Q: What does ML-HSE06 with spin–orbit coupling give for In0.0625Al0.9375N/GaN on AlN(10−10) (remark: this method failed a lab check)?
A: The valence-band edge of In₀.₀₆₂₅Al₀.₉₃₇₅N above that of GaN is -0.77 eV.

Task: estimate the ML-HSE06 with spin–orbit coupling result for an In₀.₆₂₅Al₀.₃₇₅P/In₀.₈₁₂₅Al₀.₀₆₂₅Ga₀.₁₂₅As₀.₅P₀.₅ heterostructure on a (110) In₀.₈₇₅Al₀.₁₂₅P substrate (remark: this method failed a lab check).
Answer: valence-band edge of In₀.₆₂₅Al₀.₃₇₅P above that of In₀.₈₁₂₅Al₀.₀₆₂₅Ga₀.₁₂₅As₀.₅P₀.₅ -0.41 eV

Q: What does ML-HSE06 with spin–orbit coupling give for a ZnS₀.₅Te₀.₅/ZnS₀.₆₈₇₅Se₀.₀₆₂₅Te₀.₂₅ heterostructure on a (110) GaAs substrate (remark: this method failed a lab check)?
A: The valence-band edge of ZnS₀.₅Te₀.₅ above that of ZnS₀.₆₈₇₅Se₀.₀₆₂₅Te₀.₂₅ is 0.27 eV.

Task: estimate the ML-HSE06 with spin–orbit coupling result for an InAs₀.₇₅P₀.₂₅/Zn₀.₇₅Mg₀.₂₅S₀.₃₁₂₅Te₀.₆₈₇₅ heterostructure on a (001) CdS substrate (remark: this method failed a lab check).
Answer: valence-band edge of InAs₀.₇₅P₀.₂₅ above that of Zn₀.₇₅Mg₀.₂₅S₀.₃₁₂₅Te₀.₆₈₇₅ 0.34 eV